Rough figures, taken from calculations and perturbed at random.

Approximate DFT-HSE06 | the Si0.5Ge0.5/Si(110) heterostructure with an interfacial Ge or Si atom replaced by Mg (1.19×10¹⁴ per cm²) (remark: another sort of site lies lower; the alloy is an ordered stand-in) | energy of segregation to the interface from within Si0.5Ge0.5 | 0.1 eV
For diffusion of Mo-site Ti via Mo vacancies in bcc Mo (Im-3m, No. 229), we find the approximate DFT-r2SCAN vacancy formation energy to be about 3.5 eV.
At the approximate DFT-r2SCAN level, the Em along [0 0 1] for interstitial Ru diffusion in zircon-type HfSiO4 (I4_1/amd, No. 141, charge state +2) (remark: At the highest saddle the closed shell isn't the lowest electronic state; If the spin changes on the way, to 2 unpaired electrons, the barrier in r2SCAN could be as low as 1.84 eV; If the spin changes on the way, to 2 unpaired electrons, the barrier in HSE06 could be as low as 1.96 eV) is 2.32 eV.
With exchange and correlation described by approximate r²SCAN+rVV10 with HSE06 band edges, the conduction band offset Ec(film) − Ec(substrate) for HfZrO4(10-2) (P2_1) [ferroelectric hafnia (210)] covered by YTaO4(001) (P2/c) is about -0.2 eV.
The value we adopt for the approximate r²SCAN (VASP) segregation energy per point defect of a Σ27(115) grain boundary in Co with H at interstitial sites 1 and 3 and substitutional P at the tight site is -0.28 eV.
